Surrogate-model predictions

Within estimated r2SCAN+rVV10, a monoclinic niobium diarsenide (001)/C49 zirconium disilicide (021) stack is found to have a work of separation of 2.6 J/m2.
a rutile-type ruthenium dioxide (100)/tetragonal AgYTe₂(100) stack was studied in estimated r2SCAN+rVV10 (remark: this method failed a lab check: work of separation), where its work of separation equals 1.4 J/m2.
Within estimated r2SCAN+rVV10, R-3c AlF3(10-11) on Pnma SrCO3(100) is found to have a work of separation of 1.3 J/m2.
Within estimated r2SCAN+rVV10, a cubic cobalt disilicide (111)/monoclinic yttrium oxyorthogermanate (201̄) stack (remark: this method failed a lab check: work of separation) is found to have a work of separation of 1.2 J/m2.
Within estimated r2SCAN+rVV10, a tetragonal dimolybdenum boride (101)/hexagonal nickel antimonide (101̄0) stack is found to have a work of separation of 2.8 J/m2.
Within estimated r2SCAN+rVV10, P63/mmc Re(0001) on Pm-3m TlCl(100) (remark: this method failed a lab check: work of separation) is found to have a work of separation of 0.5 J/m2.
La(111) on YTaO4(−111) (M′-fergusonite structure) was studied in estimated r2SCAN+rVV10 (remark: this method failed a lab check: a work of adhesion's change between two substrates), where its work of separation equals 1.4 J/m2.
the calcium(111)/yttrium diboride (101̄1) interface was studied in estimated r2SCAN+rVV10 (remark: this method has passed no lab check, and failed one on pairs that react), where its work of separation equals 1.6 J/m2.